| Formula | Symmetry | Case | Functional | Result |
|---|---|---|---|---|
| CaNi2Si3(11-1) surface | C2/m, No. 12 | - | ML-RPBE | ΔE_ads(CO) at the RPBE level -1.11 eV |
| BaNiIn4(112) surface | Cmcm, No. 63 | - | ML-RPBE | ΔE_O (RPBE) -0.25 eV |
| YTaRu2(111) surface | Fm-3m, No. 225 | - | ML-r2SCAN meta-GGA | r2SCAN-calculated fluorine adsorption energy ΔE_F -2.65 eV |
| MnV2Ge(114) surface | I4/mmm, No. 139 | - | an ML model of the study of adsorption in HSE06 (starting from r2SCAN's structures) | adsorption energy E_ads of S at the HSE06 level -3.02 eV |
| C7H8BrNO(001) surface | P-1, No. 2 | - | an ML model of the study of adsorption in HSE06 (starting from r2SCAN's structures) | adsorption energy E_ads of H at the HSE06 level 0.74 eV |
| ZrNi4P2(211) surface | P42/mnm, No. 136 | - | ML-RPBE | ΔE_ads(OOH) at the RPBE level 2.59 eV |
| Zn2InScO5 | P63/mmc | (10-10) surface | ML-RPBE | ΔE_N (RPBE) 2.58 eV |
| La8Ru2In | C2/m | (113) surface | ML-RPBE | ΔE_H (RPBE) -0.74 eV |
| BaLaCdTe3(101) surface | Pnma, No. 62 | - | an ML model of the study of adsorption in HSE06 (starting from r2SCAN's structures) | CO adsorption energy (HSE06) -0.78 eV |
| ZrCoNi2(011) surface | Pmmn, No. 59 | - | an ML model of the study of adsorption in HSE06 (starting from r2SCAN's structures) | adsorption energy E_ads of O at the HSE06 level -1.55 eV |
| Hf3Ti4Nb3SnTeC8(01-12) surface | R-3m, No. 166 | - | ML-RPBE | ΔE_H (RPBE) -0.40 eV |
| NbCuGe(101) surface | P4/nmm, No. 129 | - | ML-RPBE | ΔE_Cl (RPBE) -1.64 eV |